crystal  symmetry  theory  result
SrNi$_2$As$_2$  I4/mmm  ML-r2SCAN  ω$_p$ 4.66 eV
ErRuGa  P63/mmc  ML-r2SCAN  ω$_p$ 4.14 eV
ordered VSe$_{0.5}$Te$_{1.5}$  Pm  ML-r²SCAN+rVV10  ω$_p$ 2.17 eV
ordered Ba$_{0.75}$Sr$_{0.25}$Y  P4$_2$/nmc  ML-r2SCAN  ω$_p$ 1.61 eV
CaZrNi$_{10}$  P4mm  ML-r2SCAN  ω$_p$ 3.39 eV
MgPtCuZn  P2  ML-r2SCAN  ω$_p$ 6.85 eV
TiAu$_4$Ni  C2/m  ML-r2SCAN  ω$_p$ 3.71 eV
SnSiSe3  P-31m  ML-r²SCAN+rVV10  ω$_p$ 2.29 eV
ordered CrTe$_{1.5}$S$_{0.5}$  Pm  ML-r²SCAN+rVV10  ω$_p$ 3.21 eV
Ca$_2$MgNi$_2$  C2/c  ML-r2SCAN  ω$_p$ 3.10 eV
La2Co3Cu3Ag2Se11  Fmmm  ML-r2SCAN  ω$_p$ 1.62 eV
Ca$_2$Au$_3$As  Fmmm  ML-r2SCAN  ω$_p$ 3.61 eV
MnCuZn  P6$_3$/mmc  ML-r2SCAN  ω$_p$ 5.90 eV
Ho$_8$GaSe$_3$SF$_3$  Cm  ML-r²SCAN+rVV10  ω$_p$ 2.52 eV
LiTi$_3$Ni$_2$As$_3$O$_3$  P2$_1$/m  ML-r2SCAN  ω$_p$ 2.36 eV
Pt$_2$SbTe  Pmmn  ML-r2SCAN  ω$_p$ 5.46 eV
Ni$_4$ZnGa$_3$  P4/mmm  ML-r2SCAN  ω$_p$ 6.45 eV
W$_2$Fe$_3$Ir$_4$  C2/m  ML-r2SCAN  ω$_p$ 3.63 eV
CaSrAl  C2/m  ML-r2SCAN  ω$_p$ 2.73 eV
Sc$_2$AgS  Cmcm  ML-r2SCAN  ω$_p$ 3.28 eV
ScV$_3$B$_8$  P6/mmm  ML-r2SCAN  intraband plasma energy at the r2SCAN level 4.39 eV
V5Ni6Sn6  P-1  ML-r2SCAN  ω$_p$ 1.24 eV
YAg$_4$Al  F$\bar{4}$3m  ML-r2SCAN  ω$_p$ 1.88 eV
Sr4PS2  Cmcm  ML-r²SCAN+rVV10  ω$_p$ 0.30 eV